Surrogate-model predictions for possibly hypothetical materials (not first-principles results).

formula; space group; case; functional; remark; result
SrAu2Sb2 (20-1); P2_1/m; -; ML-BEEF-vdW, on RPBE's structures; -; adsorption energy ΔE_H calculated with the BEEF-vdW functional 0.18 eV
Rh(001) on CaTiO3(001) (orthorhombic perovskite structure); -; -; ML-r2SCAN+rVV10 with HSE06 band edges; -; Schottky barrier height for electrons 0.55 eV
ordered Mg2Zn0.5Cd0.5Be2Se5; P3m1; -; ML-DFT-HSE06; -; estimated band gap E_g 2.62 eV
Ca2Pr4InNiPt6; C2/m; -; ML-DFT-r2SCAN; 4f levels left out; estimated band gap E_g 0.00 eV
Bi4Si3S12; I-43d; -; ML-DFT-r2SCAN; -; optical dielectric constant calculated with r2SCAN 7.20
Rb2Pr2BeO5; R3; (01-12) surface; ML-DFT-r2SCAN; -; surface energy γ 0.64 J/m^2
MnNb2Te4; P-3m1; -; ML-r2SCAN+rVV10; -; heat of formation -0.49 eV per atom
Th2O2TeS; P4/nmm; silver interstitial (Ag_i); an ML model of the study of a defect (r2SCAN+rVV10, against HSE06's band edges); further charges may be stable; defect formation energy for a midgap Fermi level, minimized over the allowed atomic chemical potentials 2.01 eV